Crystal, Space group, Case, Theory, Remark, (+/0) thermodynamic transition level above the valence band edge [eV]
GeSe2O6, #205, point defect H_{i}, ML-r²SCAN with HSE06 band edges, further charges may be stable, 3.37